Estimates, from a fitted model

# ML-estimated lattice constant c [Å]; ML-estimated modulus of compression [GPa]; ML-estimated volume per atom [Å³]
ScCdAgP2 (space group #164): 7.57 75 19.3
KYb3H6S2O14 (space group #166): 11.24 60 10.9
BaSm2HgS5 (space group I4/mcm): 12.89 58 25
SrP2Ir2 (space group #154): 8.56 130 18.6
Rb4MgZr6S6N6 (space group P-31c): 17.15 73 19.9
Ho0.95Mg0.05 (space group #194): 8.77 42.0 31
YFe3Al2 (space group #191): 3.789 115 15.4
Ba2HfSe2S2 (space group #139): 16.97 59 29
Bi1.33Sb0.67YO4Cl (space group #123): 9.61 76 16.3
Yb2CaSi2 (space group P4/mbm): 5.95 62 24
PrAl8Si0.39Au4.61 (space group #123): 12.17 116 17.8
Sm2Ga9TiGe2 (space group #129): 8.48 80 18.5
Li2Pb2CO3 (space group #127): 6.91 37.3 15.2